ML-PBEsol gives the (01-18) surface of Pt3Au2 in R-3 a work function of 5.6 eV.

ML-r2SCAN+rVV10 predicts that FrGe2Cl9 in P2/c has a predicted band gap of 4.1 eV.

ML-r²SCAN gives tetragonal Ni7As2Te in I4/mmm, no. 139 a mean linear thermal expansion at 300 K of 15 ppm/K.

ML-r²SCAN predicts that the a-SiO2/a-HfO2 interface with Gd–Y oxide interlayer (cation ratio 50:50) (remark: a learned potential made the glass; this method failed a lab check; the HfO2 is largely crystalline) has a threshold shift of -0.43 V.

an ML model of a dielectric-dependent hybrid + spin-orbit coupling predicts that the junction between β-Al0.25In0.25Ga1.5O3 and β-Ga1.25Al0.75O3 (substrate: β-Al1.25In0.25Ga0.5O3(−201)) (remark: this method failed a lab check) has a hole barrier from the first layer into the second of 0.3 eV.

ML-r2SCAN+U gives rhombohedral FePdF6 in R-3, no. 148 a bulk modulus of 33 GPa.

ML-r²SCAN predicts that orthorhombic TbMn4Au (110) in Pmn21, no. 31 has an adsorption energy of H by r2SCAN of -0.8 eV.

ML-r²SCAN gives a film of NbSi2 on diamond(110) an interface energy of 4.2 J/m².